Estimated by a model fitted to DFT

## indium phosphide (InP), defect pair of tantalum substituting for indium and interstitial copper
ML-estimated HSE06 results
binding energy (Fermi level in the middle of the gap, energy released on pairing): -0.45 eV

## wurtzite AlN in P63mc, Zn on Al's site next to Zn on Al's site
ML-predicted HSE06 results
remark: shallow levels aren't counted
trap level E_t − E_v (0/+): 0.15 eV

## gallium arsenide (GaAs), defect pair of tellurium substituting for arsenic and interstitial vanadium
ML-estimated HSE06 results
remark: shallow levels aren't counted
trap depth E_c − E_t (+/2+): 0.53 eV

## ferroelectric orthorhombic hafnium oxide, defect pair of niobium substituting for hafnium and interstitial hydrogen
ML-predicted HSE06 results
binding energy (Nb(Hf)′′′ + H(i)′ -> (Nb(Hf)–H(i))′′′′, energy released on pairing): 0.17 eV